Q: What does ML-r2SCAN meta-GGA give for the (100) Al2Pd9Sc surface in P4/mmm?
A: The E_surf is 1.7 J/m2.

Q: What does ML-r2SCAN+U give for the (111) FeBiS3 surface in Pna21?
A: The E_surf is 0.4 J/m2.

Q: What does ML-r2SCAN meta-GGA give for the (10-10) VTl2NaN4 surface in P3121?
A: The E_surf is 0.8 J/m2.

Task: estimate the ML-r2SCAN meta-GGA result for the (210) surface of ScHf6N8 in Fm-3m.
Answer: E_surf 2.2 J/m2

Task: estimate the ML-r2SCAN meta-GGA result for the (102) surface of Nb3Au5 in P4/mmm.
Answer: E_surf 1.6 J/m2

Task: estimate the ML-r2SCAN+rVV10 result for the (001) Hf8Sr7RaS24 surface in P21/m.
Answer: E_surf 0.6 J/m2

Q: What does ML-r2SCAN meta-GGA give for the (110) surface of Be3N2 in P213?
A: The E_surf is 1.5 J/m2.

Task: estimate the ML-r2SCAN meta-GGA result for the (101) AlGa5Ba4O12Te surface in I-4.
Answer: E_surf 0.9 J/m2

Task: estimate the ML-r2SCAN meta-GGA result for the (104) PtNiLa2C surface in P4/mmm.
Answer: E_surf 1.0 J/m2

Task: estimate the ML-r2SCAN meta-GGA result for the (10-10) surface of GdZnSr in P63/mmc.
Answer: E_surf 0.6 J/m2

Q: What does ML-r2SCAN+D4 give for the (01-15) Na4F3 surface in R-3m?
A: The E_surf is 0.3 J/m2.

Q: What does ML-r2SCAN meta-GGA give for the (001) surface of ScPt6Zn in P4/mmm?
A: The E_surf is 1.9 J/m2.